Estimated by a model fitted to DFT

We ran ML-estimated r2SCAN+rVV10 on rhombohedral SbI3 (0001) on top of rhombohedral BaSnF6 (11-20) and found that its interfacial work of separation is 0.2 J/m2.
We ran ML-estimated r2SCAN+rVV10 on Fm$\bar{3}$m ZrO$_2$(111) with a Pm$\bar{3}$m HfRu(111) overlayer (remark: this method failed a lab check: work of separation) and found that its interfacial work of separation is 2.12 J/m2.
We ran ML-estimated r2SCAN+rVV10 on P6$_3$/mmc Zr$_2$InN(0001) with a Fm$\bar{3}$m Ca(111) overlayer and found that its interfacial work of separation is 2.01 J/m2.
When P4$_1$2$_1$2 SiO$_2$(100) with a Pnma Ni$_3$B(001) overlayer is calculated with ML-estimated r2SCAN+rVV10 (remark: this method failed a lab check: work of separation), the interfacial work of separation is 2.47 J/m2.
We ran ML-estimated r2SCAN+rVV10 on Pm-3m TiTc(110) on P63/mmc ZrNi3(10-10) and found that its interfacial work of separation is 4.6 J/m2.
When P6422 TaSi2(0001) on P4/nmm LaCuOS(102) is calculated with ML-estimated r2SCAN+rVV10 (remark: this method failed a lab check: work of separation), the interfacial work of separation is 1.68 J/m2.
We ran ML-estimated r2SCAN+rVV10 on Pnma NiSi(001) on R-3m RbLaO2(10-14) (remark: this method failed a lab check: work of separation) and found that its interfacial work of separation is 1.3 J/m2.
When Pm$\bar{3}$m YAg(110) with a Fd$\bar{3}$m HfMo$_2$(110) overlayer is calculated with ML-estimated r2SCAN+rVV10, the interfacial work of separation is 3.4 J/m2.
We ran ML-estimated r2SCAN+rVV10 on P-3m1 ZrTe2(0001) on P6222 TaGe2(10-11) and found that its interfacial work of separation is 0.64 J/m2.
We ran ML-estimated r2SCAN+rVV10 on Fm-3m Yb(111) on Pnma Ca3AsN(110) (remark: this method failed a lab check: work of separation) and found that its interfacial work of separation is 1.07 J/m2.
When Fm-3m K2S(110) on Pn-3m SiC2N4(110) is calculated with ML-estimated r2SCAN+rVV10, the interfacial work of separation is 0.54 J/m2.
When I4/mmm La$_2$O$_2$Te(101) with a Pnma ZrGe(001) overlayer is calculated with ML-estimated r2SCAN+rVV10 (remark: this method failed a lab check: work of separation), the interfacial work of separation is 1 J/m2.